Estimates, from a fitted model

Columns: ML-estimated refractive index; ML-estimated Debye temperature [K]
KPbF$_3$ | 1.58 210
AgGa(WO$_4$)$_2$ | 2.24 330
TiV$_2$O$_7$ | 2.15 440
O$_2$PdSr | 2.37 380
Mg0.93Ca0.07O | 1.75 880
YAu$_2$I$_3$ | 2.47 120
CaSeO$_3$ (calcium selenite) | 1.79 380
Ba$_3$Nb$_2$O$_2$(AsO$_4$)$_4$ (P$\bar{1}$) | 1.82 320